Neural-network predictions for possibly hypothetical materials

When the (011) face of ScNO3 (Pnma, no. 62) (from the bulk band edges) is calculated with ML-r2SCAN, the ionization energy is 6.9 eV.
We ran ML-r²SCAN+rVV10 with HSE06 band edges on Fm-3m Na2Te(111) on P4/nmm LaCuOS(102), fit 2 and found that its valence offset (film less substrate) is -0.5 eV.
When Sr2CrWO8 (I-4, no. 82) is calculated with ML-r2SCAN, the mean electron mass is 5 m_e.
When InAl2F9 (P-3m1, no. 164) is calculated with ML-r2SCAN, the static permittivity is 5.0.
We ran ML-r²SCAN+rVV10 on InP(110) deposited on MgWO4(110) (remark: this method failed a lab check) and found that its work of separation is 0.5 J/m².
We ran ML-HSE06 on SiO2Se3 (R-3m, no. 166) and found that its estimated band gap is 1.7 eV.
When Ta15.1Si12.8Al4Y1.7O55.1N11.3 glass is calculated with ML-r2SCAN (remark: a learned potential made the glass), the formation energy is -2.6 eV/atom.
When Na2Th12Se25 (P1) is calculated with ML-HSE06, the estimated band gap is 1.8 eV.